Surrogate-model predictions for possibly hypothetical materials.

[ML-r²SCAN+rVV10] MgSn3S7 (F-43m): hole eff. mass = 1.50 mₑ
[ML-r²SCAN+rVV10] Ca3Sn2O7 (I4/mmm): shear modulus of elasticity = 81 GPa
[ML-DFT-r2SCAN] Ti2Cr4Si5 (Ibam): shear modulus of elasticity = 125 GPa
[ML-r²SCAN+rVV10] F-43m CdS(110)/I-42d CuInS2(110) stack (remark: this method failed a lab check): work of separation = 1.04 J m-2
[ML-r²SCAN+rVV10] BiCo2Te2 (R-3m): plasma frequency = 3.74 eV
[ML-r²SCAN+rVV10] Fm-3m Cu(111) on P-3m1 HfS2(0001) (remark: this method failed a lab check): work of separation = 0.90 J m-2
[ML-r²SCAN with HSE06 band edges] Cu2ZnGeS4 (Pmn21), Ca substituting for Zn, in the growth environment that most promotes this defect (remark: further charges may be stable): formation energy for EF in the middle of the band gap = 1.05 eV
[an ML model of the study of a defect (r²SCAN+rVV10, against HSE06's band edges)] MgCa2Zn2Se5 (I-4m2), interstitial Li (remark: further charges may be stable): defect formation enthalpy at mid-gap EF under the growth conditions most favourable to the defect = 0.05 eV
[ML-DFT-r2SCAN] Hf0.55Al0.3Zr0.15O1.85 glass (remark: a learned potential made the glass): static dielectric constant = 17.0
[ML-DFT-r2SCAN] Ni3Nb gate on a-HfSiO4 (remark: a learned potential made the glass): work of separation W_sep without relaxation = 1.26 J m-2
[ML-r²SCAN+rVV10] amorphous As31Sn32Zr19Mo18 oxide (remark: a learned potential made the glass): Young's modulus = 74 GPa
[ML-r²SCAN+rVV10] SmAlTe2 (P21/m) (remark: 4f levels left out): predicted band-gap energy = 0.46 eV
[ML-r²SCAN+rVV10 with HSE06 band edges] Sb(0001) on top of LiNbO3(11−20): φBn = 1.10 eV
[ML-DFT-r2SCAN] Sr2Rh3Pt (R-3m): formation energy from the elements = -0.49 eV per atom
[ML-DFT-r2SCAN] ErOF (F-43m): shear modulus of elasticity = 79 GPa
[ML-DFT-r2SCAN] InAlTeO6 (P-31c): shear modulus of elasticity = 94 GPa
[ML-DFT-r2SCAN] Cs4PbCd3F12 (R-3m): electron effective mass = 0.61 mₑ
[ML-r²SCAN+rVV10] Im-3m Na(111)/Cmcm CrB(111) stack (remark: this method failed a lab check): work of separation = 1.44 J m-2
[ML-DFT-r2SCAN] Sr23Hf4TiO32 (Cmmm): shear modulus of elasticity = 55 GPa
[ML-DFT-r2SCAN] Zr3Ca (P42/n), Ca and Zr on each other's sites, charge: 0: energy required to interchange two atoms on nearby lattice sites = 0.78 eV
[ML-DFT-r2SCAN] HfNi4Al3 (P4/mmm): plasma frequency = 5.19 eV
[ML-r²SCAN with HSE06 band edges] TiTa2O7 (Pa-3), vacant O site, in the growth environment that most promotes this defect (remark: further charges may be stable): formation energy for EF in the middle of the band gap = -1.24 eV
[an ML model of a learned potential] amorphous Si49Ta45Ti6 oxynitride with 6% N: mass density (ρ) = 4.47 g/cc
[ML-r²SCAN+rVV10] amorphous Ga15Te85 (remark: a learned potential made the glass): Young's modulus = 20.7 GPa
[ML-r²SCAN+rVV10 with HSE06 band edges] Sn2SiS4 (Cm), vacant S site, in the growth environment that most promotes this defect (remark: further charges may be stable): formation energy for EF in the middle of the band gap = 1.20 eV
[ML-DFT-r2SCAN] CaZnY2 (Cmcm), Y and Zn on each other's sites, charge: 0: energy required to interchange two atoms on nearby lattice sites = 1.55 eV
[ML-r²SCAN with HSE06's shift] Nb28Sb18Se28Te26 glass (remark: a learned potential made the glass; this method failed a lab check): predicted Tauc gap = 1.34 eV
[ML-DFT-r2SCAN] Ba2ZnO3(1 2 1) surface (Pnma), from the bulk band edges: ionisation energy = 3.80 eV
[ML-DFT-r2SCAN] Mg3Co2 (P4132): electron-phonon resistivity at 300 K = 31.4 uOhm cm
[ML-DFT-r2SCAN] Fe2Se2ClO8F (P3m1): hole eff. mass = 7.3 mₑ
[an ML model of the study of adsorption in HSE06+D4 (starting from r²SCAN+rVV10's structures)] ZrNbSe4(1 0 -1) surface (P2/m): ΔE_ads(CO) at the HSE06-D4 level = -0.59 eV
[ML-r²SCANh] TlGa31O48 (Immm): low-frequency dielectric constant = 13.4